Estimates from a network trained on simulations for possibly hypothetical materials.

compound  space group  functional  energy width ΔE of the hyperbolic window [eV]
hexagonal ScAuPd  P-62m, #189  ML-DFT (r2SCAN)  0.000
orthorhombic ScMg4Ga5  Cmmm, #65  ML-DFT (r2SCAN)  0.000
La2AsO2  I4/mmm  ML-DFT (r2SCAN)  1.469
Au3WRu2  Imma  ML-DFT (r2SCAN)  0.000
LaCu4Sb3  P-4  ML-DFT (r2SCAN)  0.000
tetragonal SrMg2RhS  P4/mmm, #123  ML-DFT (r2SCAN)  0.002
orthorhombic CaInPtAu  Amm2, #38  ML-DFT (r2SCAN)  0.000
GaFeSiN  P4/nmm  ML-DFT (r2SCAN)  0.001
tetragonal Y8PtGa2  P4/mmm, #123  ML-DFT (r2SCAN)  0.000
hexagonal TiCu3Ni5Pt3Rh  P-6m2, #187  ML-DFT (r2SCAN)  0.000
monoclinic Y3O2Se  C2/m, #12  ML-DFT (r2SCAN)  0.017
orthorhombic RuRh6Zn5  Cmmm, #65  ML-DFT (r2SCAN)  0.000
tetragonal Ca2PtAl  P4/mmm, #123  ML-DFT (r2SCAN)  0.000
rhombohedral Sr2LaN2  R-3m, #166  ML-r2SCAN+rVV10  0.581
tetragonal Zr2NiC2  P4/mbm, #127  ML-DFT (r2SCAN)  0.000
SrLa2AlO  P4/mmm  ML-DFT (r2SCAN)  0.000